# Approximate values from a learned model for known or invented materials

Formula  Theory  Remark  ε(0)
melt-quenched amorphous Si$_{0.68}$Sr$_{0.22}$B$_{0.1}$O$_{1.73}$  ML-DFT (r2SCAN)  a learned potential made the glass  6.07